Estimates, from a fitted model

compound | ML-estimated fundamental gap [electron volts]
GaInNa2Se4: 2.6
Ca2CuTeO6: 2.7
RbAl5Zn4S12: 3.7
TlF4NCl4: 3.0
Na2MnSi2S6: 3.0
PAuS: 1.2
ZnSb8Te6Se7: 0.57
Y3O4: 5.3
V0.67S1.84O0.16: 0.8
SmSeCl: 2.4
Sn0.99In0.01S2: 2.2
Te0.1S0.9: 2.3
Tb2BP3O12: 7.6
ZnTe0.9S0.1: 2.2
Na4CaPt3F18: 3.1
Co0.9Ni0.1S1.33: 0.18
ScCuS1.95Se0.05: 1.8
Ca3YSn1.96Ti0.04O6: 2.8
Sr3Ga2As6H6O18 (R-3, no. 148): 4.5
Cr1.99In0.01NiSe4: 0.63
Cs0.97Na0.03Er2Cu3S5 (Cmcm, no. 63): 2.2
NaGeBO4: 5.4
Sn0.1Si3.9As2.65: 1.1
K2Si2Se5: 2.9
K0.13Na0.87LaTe2: 2.3
Fe0.4Mn1.6SiO4: 4.0
Na1.98Au0.02PdSe2: 1.3
Pb1.9Sn1.1O4: 2.7
CuGa0.78Cr0.22O2 (R-3m): 2.7
Tl2SeO3: 3.3
Cs4SnCI7: 2.0
Sn0.96In0.04O2: 3.9